GdAl21Zn9Mo2Pd4 (R3m) by ML-r2SCAN -> modulus of rigidity (G) 67 GPa
BaMg2SnH2 (Cmcm) by ML-r2SCAN -> formation energy per atom -0.48 eV/atom
Sn(100) on CaF2(110) (fluorite structure) by ML-r2SCAN+rVV10 with HSE06 band edges -> Schottky barrier Φ_n 4.35 eV
VAu2/N-terminated diamond(001) stack by ML-r2SCAN -> interface energy per unit area 3.00 J/m^2
Sr4Ge4P4Ru7Rh (R3m) by ML-r2SCAN -> formation energy per atom -0.77 eV/atom
BaZr(GaO3)2 (R-3) by ML-r2SCAN -> estimated E_gap 4.62 eV
MnRu2Ga2Ge (P4mm) by ML-r2SCAN -> formation energy per atom -0.27 eV/atom
MgGa2O4 (Imma), Hf on Mg's site by ML-HSE06 (remark: further charges may be stable) -> (+/0) thermodynamic transition level above the valence band edge 4.46 eV